# Machine-learning estimates for real and hypothetical materials (not simulated directly)

ML-HSE run on K7NiAs2Au2S10 (#1) finished: estimated band gap = 2.3 eV
ML-GW (G0W0@HSE06) run on SiZr7 (#215) finished: estimated band gap = 0.2 eV
ML-HSE run on SnH12C8Br2N4Cl2 (#9) finished: estimated band gap = 3.5 eV
ML-HSE run on CdSn2Sb2 (#166) finished: estimated band gap = 0.0 eV